# Estimates from a network trained on simulations (not first-principles results)

With ML-r2SCAN, we obtain for a dilute Ga solute in Mo (Im-3m) a solution energy relative to the elemental solute of -0.2 eV. With ML-r2SCAN, we obtain for Mg2AgAl2 (P4/mbm) an E_form of 0.0 eV/atom.